Output of a DFT surrogate for real and hypothetical materials.

1. CdAl2Te3Se (P1): ML-r²SCAN+rVV10 and r²SCAN absolute infrared intensity of the most intense band 407 km/mol
2. triclinic HfMg3ZrSO6 (P-1, no. 2): ML-r2SCAN absolute infrared intensity of the most intense band 1751 km/mol
3. monoclinic Sr2RuBr8 (C2/m, no. 12): ML-r²SCAN and HSE06 absolute infrared intensity of the most intense band 299 km/mol
4. hexagonal SrYSi4N7 (P6_3mc, no. 186): ML-r2SCAN absolute infrared intensity of the most intense band 3998 km/mol
5. orthorhombic BrI (Cmcm, no. 63): ML-r²SCAN+rVV10 and r²SCAN absolute infrared intensity of the most intense band 264 km/mol
6. orthorhombic NaCu2VS4 (Ama2, no. 40): ML-r2SCAN absolute infrared intensity of the most intense band 301 km/mol
7. La2GeAt2 (P-3m1): ML-r2SCAN absolute infrared intensity of the most intense band 1188 km/mol
8. cubic Sn3As4 (P-43m, no. 215): ML-r2SCAN absolute infrared intensity of the most intense band 741 km/mol
9. monoclinic Sr2CoSi2O7 (Pm, no. 6): ML-r²SCAN+U and HSE06 absolute infrared intensity of the most intense band 1085 km/mol
10. monoclinic GdBi3Fe4O12 (Pm, no. 6): ML-r²SCAN+U and HSE06 absolute infrared intensity of the most intense band 3048 km/mol
11. monoclinic Ba3AlIn2Bi3O12 (P2_1/c, no. 14): ML-r2SCAN absolute infrared intensity of the most intense band 1831 km/mol
12. Tl2P2Se3S2O3 (Pc): ML-r²SCAN+rVV10 and r²SCAN absolute infrared intensity of the most intense band 1373 km/mol
13. La2Sb5BrN4O7 (P1): ML-r2SCAN absolute infrared intensity of the most intense band 2591 km/mol
14. monoclinic Ca2CrAsO6 (P2_1/m, no. 11): ML-r²SCAN+U and HSE06 absolute infrared intensity of the most intense band 1326 km/mol
15. tetragonal Rb3LaI6 (P4_2/m, no. 84): ML-r²SCAN+rVV10 and r²SCAN absolute infrared intensity of the most intense band 198 km/mol
16. SrRuTeO6 (P2/c): ML-r2SCAN absolute infrared intensity of the most intense band 1507 km/mol